# Machine-learning estimates for materials that may not exist

Within ML-r²SCAN with HSE06's shift, melt-quenched amorphous Se62Te25Sc13 (remark: a learned potential made the glass; this method failed a lab check) is found to have an estimated Tauc gap of 1.04 eV. Within ML-r²SCAN, Bi3Sr on amorphous HfO2 with 4.5 O/nm² between them (remark: a learned potential made the glass; this method failed a lab check) is found to have an effective work function of 4.34 eV.